Estimates, from a fitted model

Does anyone have the ML-estimated shear modulus G of ZrCoMo handy?
It's 64 GPa.